According to ML-r2SCAN+rVV10 shifted to the HSE06 gap, YLiCsCl5 [C2/c, #15] has a birefringence (λ = 589 nm) of 0.0196.
At the ML-r2SCAN shifted to the HSE06 gap level, As3Ir2Se3 [R-3, #148] shows a birefringence (λ = 589 nm) of 0.146.